Neural-network predictions

ruthenium diarsenide (101)/indium phosphate (011) junction by ML-r2SCAN+rVV10 with HSE06 band edges => valence-band edge of RuAs$_{2}$ above that of InPO$_{4}$ 2.72 eV
tetragonal In$_{2}$Sn$_{2}$Rb (space group No. 139) by ML-r2SCAN+rVV10 => shear modulus μ 12.2 GPa
monoclinic Al$_{15}$Na$_{3}$Cs$_{2}$Te$_{10}$As$_{10}$ (space group No. 11), As$_{Al}$ by ML-HSE06 (remark: further charges may be stable) => (1+/0) donor level above the valence band 0.48 eV
amorphous tin magnesium silicon oxide (Mg/(Sn+Mg+Si) = 0.21, Si/(Sn+Mg+Si) = 0.04) by ML-r2SCAN+rVV10 (remark: a learned potential made the glass) => formation energy per atom (E$_{form}$) -1.98 eV atom⁻¹